{"formula": "Y2ZrTiO8", "sg": "P1", "xc": "ML-r2SCAN+U", "minimum lattice thermal conductivity [W/(m K)]": 1.47}
{"formula": "BaAu6Si2", "sg": "P4/mmm", "xc": "ML-r²SCAN", "remark": "probably metallic, and in good metals electrons carry most of the heat", "minimum lattice thermal conductivity [W/(m K)]": 0.450}
{"formula": "La6CrSn2S14", "sg": "I4/mmm", "xc": "ML-r²SCAN", "minimum lattice thermal conductivity [W/(m K)]": 0.628}
{"formula": "Bi2Sn3Te6", "sg": "R-3m", "xc": "ML-r2SCAN+rVV10", "minimum lattice thermal conductivity [W/(m K)]": 0.360}
{"formula": "Y8Ge3O8", "sg": "P1", "xc": "ML-r²SCAN", "minimum lattice thermal conductivity [W/(m K)]": 0.99}
{"formula": "Ca2Nb3InGe4", "sg": "P-4m2", "xc": "ML-r²SCAN", "remark": "probably metallic, and in good metals electrons carry most of the heat", "minimum lattice thermal conductivity [W/(m K)]": 0.804}
{"formula": "YAl3(BO3)3(OH)3", "sg": "R3", "xc": "ML-r2SCAN+rVV10", "minimum lattice thermal conductivity [W/(m K)]": 2.43}
{"formula": "Zn2CoGa2", "sg": "C2/m", "xc": "ML-r²SCAN", "remark": "probably metallic, and in good metals electrons carry most of the heat", "minimum lattice thermal conductivity [W/(m K)]": 0.89}
{"formula": "SrCuGa5", "sg": "P4/mmm", "xc": "ML-r²SCAN", "remark": "probably metallic, and in good metals electrons carry most of the heat", "minimum lattice thermal conductivity [W/(m K)]": 0.642}
{"formula": "Sc2ZnSn2", "sg": "C2/m", "xc": "ML-r²SCAN", "remark": "probably metallic, and in good metals electrons carry most of the heat", "minimum lattice thermal conductivity [W/(m K)]": 0.677}
{"formula": "SrPtRh", "sg": "Pnma", "xc": "ML-r²SCAN", "remark": "probably metallic, and in good metals electrons carry most of the heat", "minimum lattice thermal conductivity [W/(m K)]": 0.629}
{"formula": "Au2O(GeO3)2", "sg": "Pba2", "xc": "ML-r2SCAN+rVV10", "minimum lattice thermal conductivity [W/(m K)]": 0.727}
{"formula": "SnCoAu", "sg": "Imma", "xc": "ML-r²SCAN", "remark": "probably metallic, and in good metals electrons carry most of the heat", "minimum lattice thermal conductivity [W/(m K)]": 0.629}
{"formula": "NaCe2HO3", "sg": "Immm", "xc": "ML-r²SCAN", "remark": "probably metallic, and in good metals electrons carry most of the heat", "minimum lattice thermal conductivity [W/(m K)]": 1.09}
{"formula": "Sr2Ga3Al", "sg": "P-6m2", "xc": "ML-r²SCAN", "remark": "probably metallic, and in good metals electrons carry most of the heat", "minimum lattice thermal conductivity [W/(m K)]": 0.645}
{"formula": "Ca2IrC", "sg": "Immm", "xc": "ML-r2SCAN+rVV10", "remark": "probably metallic, and in good metals electrons carry most of the heat", "minimum lattice thermal conductivity [W/(m K)]": 0.608}
{"formula": "LaY2Mg2", "sg": "I4/mmm", "xc": "ML-r²SCAN", "remark": "probably metallic, and in good metals electrons carry most of the heat", "minimum lattice thermal conductivity [W/(m K)]": 0.491}
{"formula": "C14H11BrN2O4", "sg": "P-1", "xc": "ML-r2SCAN+rVV10", "minimum lattice thermal conductivity [W/(m K)]": 0.85}
{"formula": "Pt2Sb3", "sg": "R-3c", "xc": "ML-r2SCAN+rVV10", "remark": "probably metallic, and in good metals electrons carry most of the heat", "minimum lattice thermal conductivity [W/(m K)]": 0.516}
{"formula": "Ca2Mg8InNi4", "sg": "F222", "xc": "ML-r²SCAN", "remark": "probably metallic, and in good metals electrons carry most of the heat", "minimum lattice thermal conductivity [W/(m K)]": 0.758}
{"formula": "MoMn2P12", "sg": "C2/c", "xc": "ML-r²SCAN", "minimum lattice thermal conductivity [W/(m K)]": 1.84}
{"formula": "CoPt9Zn2", "sg": "P4/mmm", "xc": "ML-r²SCAN", "remark": "probably metallic, and in good metals electrons carry most of the heat", "minimum lattice thermal conductivity [W/(m K)]": 0.804}
{"formula": "Ga3OsO7", "sg": "Cmcm", "xc": "ML-r²SCAN", "minimum lattice thermal conductivity [W/(m K)]": 1.61}
{"formula": "MgZn13", "sg": "Fm-3c", "xc": "ML-r²SCAN", "remark": "probably metallic, and in good metals electrons carry most of the heat", "minimum lattice thermal conductivity [W/(m K)]": 0.87}
{"formula": "YScCu2Pd4", "sg": "R3", "xc": "ML-r²SCAN", "remark": "probably metallic, and in good metals electrons carry most of the heat", "minimum lattice thermal conductivity [W/(m K)]": 0.738}
{"formula": "La2TbV3Si9", "sg": "P63/mmc", "xc": "ML-r²SCAN", "remark": "probably metallic, and in good metals electrons carry most of the heat", "minimum lattice thermal conductivity [W/(m K)]": 1.24}
{"formula": "SiPbTe", "sg": "P4/nmm", "xc": "ML-r²SCAN", "remark": "probably metallic, and in good metals electrons carry most of the heat", "minimum lattice thermal conductivity [W/(m K)]": 0.350}
{"formula": "C16H12N4Ni4Mg", "sg": "C2/c", "xc": "ML-r2SCAN+rVV10", "minimum lattice thermal conductivity [W/(m K)]": 1.05}
{"formula": "MgGa12O19", "sg": "P63/mmc", "xc": "ML-r²SCAN", "minimum lattice thermal conductivity [W/(m K)]": 1.76}
{"formula": "As4Se3S3", "sg": "Pmc21", "xc": "ML-r2SCAN+rVV10", "minimum lattice thermal conductivity [W/(m K)]": 0.480}
{"formula": "BaMg2Co2NiF12", "sg": "R3", "xc": "ML-r2SCAN+U", "minimum lattice thermal conductivity [W/(m K)]": 1.07}
{"formula": "YCu6Ge2", "sg": "P4/mmm", "xc": "ML-r²SCAN", "remark": "probably metallic, and in good metals electrons carry most of the heat", "minimum lattice thermal conductivity [W/(m K)]": 0.94}